Estimates, from a fitted model

compound | ML-estimated band gap [eV]
Er2.1Tb0.9Mg0.5SiS7 = 2.63
B$_{2}$Mo(GeO$_{2}$)$_{6}$ = 2.94
Cu2CaGeTe4 = 0.81
InSb1.88B0.12S4Cl = 1.89
Te$_{2}$As$_{2}$O$_{9}$ = 3.93
Sr3As2 = 1.17
PbHO$_{1.85}$Nb$_{0.15}$ = 3.26
S$_{0.1}$Se$_{0.9}$ = 1.96